Surrogate-model predictions

Compound & Functional & Work of interfacial separation [J/m2] \\
\hline
monoclinic Ni3Sn4(100)/fcc Al(100) stack & ML-r²SCAN+rVV10 & 2.8 \\